All results below come from a machine-learned surrogate that estimates what the named method would give; none is a calculation or measurement. Some random noise has been added.

Result for Cr occupying one Al site and interstitial Nb side by side in α-Al2O3, ML-HSE06 level, binding energy (cost of moving the two defects far apart, all species neutral): 4.2 eV.
When Pd occupying one Ge site adjacent to substitutional Na on the Ge site in germanium is treated with ML-HSE06, the neutral-state binding energy is 1.9 eV.
Using ML-r2SCAN, we find that the work of separation (relaxed separated slabs minus the joined interface, per unit area, with the impurity on its preferred side) for the Pb(111)-on-YF3(111) (β-YF3 structure) interface carrying Cl at a dose of 4.2e14 cm^-2 (remark: not checked against measurements) is 0.37 J/m2.
In this work, the interfacial segregation energy for an interface between La and SiGe(001) containing one Li atom in an interstitial position (remark: an idealized interface) at the ML-r2SCAN level is about -0.5 eV.
ML-r2SCAN puts the relaxed separation work (lower of the values for leaving the impurity on the film or on the substrate) for an overlayer of Sr(001) on YSi(010) (CrB structure) with C at 0.88 monolayer coverage at the buried interface (remark: not checked against measurements) at 1.2 J/m2.
Going by ML-r2SCAN, the separation energy per unit area (after relaxation, impurity kept on the side that minimizes the energy) for Sc(0001)/W2C(111) (ζ-Fe2N structure) with 8.8 atoms of Al per square nanometre between film and substrate (remark: not checked against measurements) should be 3.3 J/m².
[ML-r2SCAN+rVV10] The work of separation (relaxed, with the impurity staying on whichever surface gives the lower energy) for Ti(0001) on BaO-ended cubic perovskite-type BaZrO3(001) with H at 8.5 atoms per nm² trapped beneath the film (remark: this method failed a lab check: a work of adhesion's change between two substrates) is about 1.1 J/m2.
Within ML-HSE06, the pair binding strength (energy by which the neutral pair lies below its separate neutral constituents) for a vacant Te site in zinc-blende CdTe after capturing an interstitial Co atom comes to about 1.6 eV.
The short answer is that the ML-HSE06 defect binding energy (pair and separate parts all uncharged, positive means bound) for the first-neighbour pair formed by the O vacancy and a single Ni interstitial in θ-Al2O3 is about 3.8 eV.
